Machine-learning estimates for possibly hypothetical materials (not first-principles results)

Si (001) with a VCoSi overlayer, with Li segregation by ML-r2SCAN -> specific interface energy γi 1.29 J/m2
BGa4Mg5 [P4/mmm] by ML-r2SCAN -> plasma frequency ωp 7.88 eV
HfN (100) contact to single-layer ZrS3 by ML-r²SCAN+rVV10 -> work per unit area to rigidly separate the interface 3.63 J/m2
a-N-B-C-Zr (40 at.% B, 9 at.% C and 4 at.% Zr, balance N, 2.928 g/cc) by ML-r²SCAN+rVV10 (remark: a learned potential made the glass) -> Young's modulus E 389 GPa
CdS0.8125Se0.1875–In0.5625Al0.3125Ga0.125As heterointerface on a (001) InP substrate by ML-HSE06+SOC (remark: this method failed a lab check) -> valence band step from In0.5625Al0.3125Ga0.125As to CdS0.8125Se0.1875 -1.09 eV
NiTi4(PO4)6 [R-3], Ni and Ti on each other's sites, charge: 0 by ML-r2SCAN -> formation energy of a pair of neighbouring anti-site defects 1.67 eV
amorphous Ge76Mo24 oxynitride with 81% N by ML-r²SCAN+rVV10 (remark: a learned potential made the glass) -> material density 5.04 g/cm³
β-Al0.25Ga1.75O3–β-Ga2O3 heterointerface on a (001) β-Al0.75Ga1.25O3 substrate by an ML model of a dielectric-dependent hybrid+SOC (remark: this method failed a lab check) -> valence band step from β-Ga2O3 to β-Al0.25Ga1.75O3 -0.01 eV
SrPbF6 [Fm-3m] by ML-HSE06 -> optical dielectric constant 1.86
CuNdTe2 [P21/m] by ML-r²SCAN+rVV10 -> bulk modulus B 56 GPa
SrZrO3–LaAl0.75Sc0.25O3 heterointerface on a (001) CaTiO3 substrate by an ML model of a dielectric-dependent hybrid+SOC (remark: this method failed a lab check) -> valence band step from LaAl0.75Sc0.25O3 to SrZrO3 -0.39 eV
V3Ti3B4 [Amm2] by ML-r2SCAN -> plasma frequency ωp 3.52 eV
Pd(001) on K-ended KMgF3(001) (cubic perovskite structure) by ML-r²SCAN+rVV10 (remark: this method failed a lab check) -> work of separation 0.43 J/m2
Pb3HgSnCu2Zn2 [Pm] by ML-r²SCAN+rVV10 -> plasma frequency ωp 5.55 eV
WScRaNaO6 [F-43m] by ML-r2SCAN -> bulk modulus B 150 GPa
Li(H2PO4)2·2H2O [P21/c] by ML-HSE06 -> estimated bandgap 7.33 eV
Au (110) on CoSn (20-21), fit 4 by ML-r²SCAN+rVV10 (remark: this method failed a lab check) -> work of separation 2.51 J/m2
a-Ga-Se-In (33 at.% Se and 17 at.% In, balance Ga) by ML-r²SCAN with HSE06's shift (remark: a learned potential made the glass; this method failed a lab check) -> estimated Eg (Tauc) 0.68 eV
VCrPt14 [P4/mmm] by ML-r2SCAN -> estimated bandgap 0.00 eV
Zr2MgO5 [Cmcm], native Mg interstitial, defect formation energy minimized over growth conditions by ML-r²SCAN with HSE06 band edges (remark: further charges may be stable) -> defect formation energy at mid-gap -1.95 eV
MoO3 (2L) by ML-r²SCAN+rVV10 (remark: this method failed a lab check) -> work of separation 0.381 J/m2
Bi2SrO6(10-11) [P-31m], from the bulk band edges by ML-r2SCAN -> E_vac − E_VBM 7.70 eV
Sc5Ta7Fe6Rh2 [R-3c] by ML-r2SCAN -> ρ(300 K) 68 μΩ·cm
monolayer GaS on Cu3Au(111) by ML-r²SCAN+rVV10 -> work per unit area to rigidly separate the interface 0.50 J/m2